Estimated by a model fitted to DFT

{"compound": "Lu(101̄1)/NaH(100) stack", "method": "ML-r²SCAN+rVV10", "remark": "this method failed a lab check: work of separation", "interfacial work of separation [J/m2]": 1.1}
{"compound": "Pm-3n V3Ge(100) on P-6m2 MoP(10-10)", "method": "ML-r²SCAN+rVV10", "interfacial work of separation [J/m2]": 3.83}
{"compound": "bcc W(100)/Cs₂PbCl₆(100) stack", "method": "ML-r²SCAN+rVV10", "remark": "this method failed a lab check: work of separation", "interfacial work of separation [J/m2]": 0.73}
{"compound": "Nb₄O₅(201)/V₃Sn(111) stack", "method": "ML-r²SCAN+rVV10", "interfacial work of separation [J/m2]": 3.44}
{"compound": "CaCl₂(100)/NdSe₂(102̄) stack", "method": "ML-r²SCAN+rVV10", "interfacial work of separation [J/m2]": 0.69}
{"compound": "Pnnm Pd2B(110) on Fm-3m VN(100)", "method": "ML-r²SCAN+rVV10", "interfacial work of separation [J/m2]": 1.69}
{"compound": "LuS(100)/Ge(100) stack", "method": "ML-r²SCAN+rVV10", "remark": "this method failed a lab check: work of separation", "interfacial work of separation [J/m2]": 1.46}
{"compound": "Pd(001) deposited on FeB-structured TiB(101)", "method": "ML-r²SCAN+rVV10", "remark": "this method has passed no lab check, and failed one on pairs that react", "interfacial work of separation [J/m2]": 4.51}
{"compound": "RuSe₂(100)/GaSb(100) stack", "method": "ML-r²SCAN+rVV10", "interfacial work of separation [J/m2]": 1.41}
{"compound": "CuAl(001)/TiSi₂(001) [Cmcm] stack", "method": "ML-r²SCAN+rVV10", "interfacial work of separation [J/m2]": 2.7}
{"compound": "Rb₂PtC₂(101̄0)/BaO₂(001) stack", "method": "ML-r²SCAN+rVV10", "interfacial work of separation [J/m2]": 0.3}
{"compound": "RhTe(101̄1)/NiS(022̄1) stack", "method": "ML-r²SCAN+rVV10", "interfacial work of separation [J/m2]": 1.56}
{"compound": "KMgH₃(110)/orthorhombic CsPbBr₃(010) stack", "method": "ML-r²SCAN+rVV10", "interfacial work of separation [J/m2]": 0.64}
{"compound": "ZrRh₃(110)/hexagonal Co(101̄0) stack", "method": "ML-r²SCAN+rVV10", "interfacial work of separation [J/m2]": 4.46}
{"compound": "Pnma BiCuS2(001) on P-3m1 MgBr2(0001)", "method": "ML-r²SCAN+rVV10", "interfacial work of separation [J/m2]": 0.18}
{"compound": "Fdd2 Y3Ge5(010) on Pm-3m NbO(100)", "method": "ML-r²SCAN+rVV10", "interfacial work of separation [J/m2]": 2.51}